Every entry in this file is a machine-learned estimate of what the listed functional would return, not a calculated or measured result. Some random noise has been added.

Entry for the Pd_Mo substitutional defect and Cu at a site normally held by Mo on neighbouring sites in bulk 2H-MoS2: surrogate HSE06 pair dissociation energy (energy needed to split the neutral pair into isolated neutral defects) = about 0.7 eV.
Q: What is the surrogate HSE06 binding energy (neutral pair relative to its separate neutral parts, positive if bound) for Na at an interstitial site immediately neighbouring F occupying one Ge site in SiGe, ordered as zinc blende (the real alloy is random)? A: 1.7 eV.
The pair dissociation energy (energy needed to split the neutral pair into isolated neutral defects) obtained with surrogate HSE06 for the O_i defect next to interstitial Zr in SiGe, ordered as zinc blende (the real alloy is random) is 1.06 eV.
For the pair binding strength (energy by which the neutral pair lies below its separate neutral constituents) of the first-neighbour pair formed by Ta on a host lattice site and one Au atom in an interstitial position in germanium, surrogate HSE06 yields 2.5 eV.
As for a defect pair in SiGe, ordered as zinc blende (the real alloy is random) with Se on the Ge sublattice next to one Li atom in place of a host Si atom, the neutral complex binding energy with surrogate HSE06 comes out at 2.8 eV.
Surrogate r2SCAN+rVV10 puts the relaxed separation work (lower of the values for leaving the impurity on the film or on the substrate) for the Ir(001)/TiO2-ended cubic perovskite-type BaTiO3(001) stack with H at 14.2 atoms per nm² between the layers (remark: this method failed a lab check: a work of adhesion's change between two substrates) at 0.7 J/m2.
Going by surrogate r2SCAN, the minimum segregation energy (interface minus semiconductor interior, at the most favourable site) for interstitial Cu at the junction of ZrSi and Ge(110) (remark: an idealized interface) should be -1.42 eV.
If surrogate HSE06 is used for the 1NN complex of an extra Sc atom between lattice sites with the Ba-on-Si substitution in SiGe, ordered as zinc blende (the real alloy is random), the resulting pair stabilization energy (energy saved by combining two neutral defects into a neutral complex) is 2.80 eV.
Evaluating the defect-pair binding energy (all species neutral, positive for attraction) for the nearest-neighbour pair of the Cu-on-Ge substitution and one Ru atom in place of a host Si atom in SiGe, ordered as zinc blende (the real alloy is random) with surrogate HSE06 gives 0.8 eV.
According to surrogate HSE06, the binding energy for the Pt_i defect next to the Ta_Sr substitutional defect in tetragonal SrTiO3 (remark: all defects neutral) equals 2.2 eV.
Here the pair stabilization energy (energy saved by combining two neutral defects into a neutral complex) for the Ag interstitial with the Hf interstitial as its nearest neighbour in hexagonal La2O3 is given by surrogate HSE06 as 0.7 eV.
If you need the separation energy per unit area (after relaxation, impurity kept on the side that minimizes the energy) for a layer of Ba(110) on a substrate of Co2Si-type Ni2Si(210) with a sheet density of 1.0e15 O atoms per cm² sandwiched between them (remark: not checked against measurements), surrogate r2SCAN gives about 0.6 J/m².
System: the Rh(001)-on-SiC(10-10) (4H structure) interface carrying S at 3/4 monolayer coverage (remark: this method failed its lab check); functional: surrogate r2SCAN+rVV10; relaxed work of adhesion: 1.0 J/m².
With the surrogate r2SCAN functional, the interfacial work of separation (both surfaces relaxed, impurity retained by the one that binds it more strongly) for Pb(111) in contact with Al-ended 211 MAX-type Ti2AlC(0001) across an interface containing 1.1e15 atoms/cm² of H (remark: not checked against measurements) works out to about 0.5 J/m2.
The predicted minimum segregation energy (interface minus semiconductor interior, at the most favourable site) for an interface between amorphous In0.9P0.1O1.6 and Si(001) containing substitutional As on the Si site (remark: an idealized interface; a learned potential made the glass), using surrogate r2SCAN, is -0.7 eV.
